Neural-network predictions for possibly hypothetical materials.

[ML-DFT-r2SCAN] Ba2O6OsTl(100) surface (Fm-3m, #225): E_surf = 0.85 J m⁻²
[an ML model of a learned potential] amorphous Si61La26Y13 oxynitride with 9% N: mass density (ρ) = 3.94 g/cc
[ML-DFT-r2SCAN] GaLaO3(001) surface (Pnma, #62), from the bulk band edges: ionisation energy = 6.46 eV
[ML-DFT-HSE06] CoLa3S7Si (P63, #173): predicted E_gap = 1.83 eV